Surrogate-model predictions

* diamond cubic Si (Fd-3m), Bi on Si's site next to Cd on Si's site: ML-HSE binding energy (positive if they attract) (between neutral defects) 1.49 eV
* 4H-SiC (P63mc), Ga on C's site next to interstitial Be: surrogate HSE (remark: shallow levels aren't counted) transition level above valence band (+2/+1) 0.17 eV
* monoclinic HfO2 (P21/c, monoclinic), arsenic-on-hafnium substitution complexed with a scandium-on-hafnium substitution: estimated HSE (remark: shallow levels aren't counted) transition level below conduction band (-2/-4) 0.63 eV
* monoclinic ZrO2 (P21/c, monoclinic), chlorine-on-oxygen substitution complexed with lithium at an interstitial site: ML-estimated HSE binding energy (positive if they attract) (Cl_O(+1) + Li_i(+1) → Cl_O–Li_i(+2)) -0.02 eV